Estimated by a model fitted to DFT

[ML-predicted HSE06] 4H-SiC, complex of S in place of one C atom and S substituting for C (remark: shallow levels aren't counted): ε(+2/+1) − E_V = 2.72 eV